Surrogate-model predictions

ML-predicted r2SCAN+rVV10 gives cubic PrB₆ (111)/rhombohedral ZnPdF₆ (0001) (remark: this method failed a lab check: work of separation) a work of separation (WoS) of 3.21 J/m^2.

ML-predicted r2SCAN+rVV10 gives P4/mmm NbIr(101) on I41/amd CaCrO4(100) (remark: this method failed a lab check: work of separation) a work of separation (WoS) of 2.11 J/m^2.

ML-predicted r2SCAN+rVV10 predicts that cubic FeCo (110)/cubic Co₂MnGa (110) has a work of separation (WoS) of 5.26 J/m^2.

ML-predicted r2SCAN+rVV10 predicts that hexagonal Re (0001)/tetragonal Zr₂Si (101) has a work of separation (WoS) of 4.02 J/m^2.

ML-predicted r2SCAN+rVV10 predicts that hexagonal MoP (101̄1)/hexagonal YCu₅ (101̄0) has a work of separation (WoS) of 3.31 J/m^2.

ML-predicted r2SCAN+rVV10 gives bct In (110)/orthorhombic WP₂ (021) a work of separation (WoS) of 1.37 J/m^2.

ML-predicted r2SCAN+rVV10 predicts that tetragonal W₂B (001)/pyrite CuS₂ (100) has a work of separation (WoS) of 4.7 J/m^2.

ML-predicted r2SCAN+rVV10 gives tetragonal CuAl₂ (110)/tetragonal YB₄ (110) a work of separation (WoS) of 2.83 J/m^2.

ML-predicted r2SCAN+rVV10 predicts that hexagonal WC (112̄0)/cubic YB₆ (111) has a work of separation (WoS) of 3.54 J/m^2.

ML-predicted r2SCAN+rVV10 predicts that tetragonal Ta₃B₂ (110)/orthorhombic FeAl₆ (100) has a work of separation (WoS) of 3.88 J/m^2.

ML-predicted r2SCAN+rVV10 predicts that tetragonal TlInSe₂ (100)/trigonal La₂O₃ (011̄1) has a work of separation (WoS) of 0.4 J/m^2.

ML-predicted r2SCAN+rVV10 gives monoclinic Al₂O₃ (100)/cubic AlSb (110) a work of separation (WoS) of 0.22 J/m^2.

ML-predicted r2SCAN+rVV10 gives hexagonal V₂AlC (0001)/bct In (101) a work of separation (WoS) of 2.95 J/m^2.

ML-predicted r2SCAN+rVV10 predicts that Fm-3m ErSb(100) on P42/mmc PtS(101) (remark: this method failed a lab check: work of separation) has a work of separation (WoS) of 1.37 J/m^2.

ML-predicted r2SCAN+rVV10 predicts that cubic TaN (100)/orthorhombic V₂B₃ (111) has a work of separation (WoS) of 2.87 J/m^2.

ML-predicted r2SCAN+rVV10 predicts that Cu (001)/Re-terminated ReB₂ (0001) (remark: this method has passed no lab check, and failed one on pairs that react) has an interfacial cleavage energy of 4.4 J/m^2.

ML-predicted r2SCAN+rVV10 gives orthorhombic BaAg₂ (011)/cubic TiN (100) a work of separation (WoS) of 0.89 J/m^2.

ML-predicted r2SCAN+rVV10 gives Ga (010)/diamond-structured C (110) (remark: this method failed its lab check) an interfacial cleavage energy of 3.19 J/m^2.

ML-predicted r2SCAN+rVV10 predicts that tetragonal Zn₃P₂ (001)/orthorhombic CoAsS (010) has a work of separation (WoS) of 0.89 J/m^2.

ML-predicted r2SCAN+rVV10 predicts that orthorhombic CaAg (010)/orthorhombic AlGaN₂ (100) [wurtzite (11-20)] (remark: this method failed a lab check: work of separation) has a work of separation (WoS) of 1.52 J/m^2.

ML-predicted r2SCAN+rVV10 gives fcc Cu (100)/cubic BeS (100) (remark: this method failed a lab check: work of separation) a work of separation (WoS) of 1.42 J/m^2.

ML-predicted r2SCAN+rVV10 predicts that cubic YPt₃ (111)/tetragonal YPO₄ (110) (remark: this method failed a lab check: work of separation) has a work of separation (WoS) of 1.46 J/m^2.

ML-predicted r2SCAN+rVV10 predicts that P-3m1 HfTe2(0001) on F-43m GaAs(111)A (remark: this method failed a lab check: work of separation) has a work of separation (WoS) of 0.49 J/m^2.

ML-predicted r2SCAN+rVV10 gives P6/mmm ZrB2(10-11) on Fm-3m HoTe(100) a work of separation (WoS) of 1.68 J/m^2.

ML-predicted r2SCAN+rVV10 gives tetragonal Ta₂Si (101)/cubic ScPt (110) a work of separation (WoS) of 3.26 J/m^2.

ML-predicted r2SCAN+rVV10 predicts that P63/mcm Hf5Ge3(10-10) on Fd-3m CoAl2O4(110) (remark: this method failed a lab check: work of separation) has a work of separation (WoS) of 2.89 J/m^2.

ML-predicted r2SCAN+rVV10 gives tetragonal TaAs (001)/cubic Y₂Ti₂O₇ (110) (remark: this method failed a lab check: work of separation) a work of separation (WoS) of 1.7 J/m^2.

ML-predicted r2SCAN+rVV10 predicts that TiAl (101)/ZrSiO₄ (100) (remark: this method failed a lab check: a work of adhesion's change between two substrates) has an interfacial cleavage energy of 1.34 J/m^2.

ML-predicted r2SCAN+rVV10 predicts that orthorhombic ZrSi (010)/cubic CuI (100) (remark: this method failed a lab check: work of separation) has a work of separation (WoS) of 0.78 J/m^2.

ML-predicted r2SCAN+rVV10 gives P63/mmc Zr(10-10) on P21/m NbSe3(001) a work of separation (WoS) of 2.99 J/m^2.

ML-predicted r2SCAN+rVV10 gives tetragonal K₂PdCl₄ (001)/tetragonal CaO₂ (001) a work of separation (WoS) of 0.21 J/m^2.

ML-predicted r2SCAN+rVV10 gives cubic YSe (100)/cubic LaZn (110) a work of separation (WoS) of 1.08 J/m^2.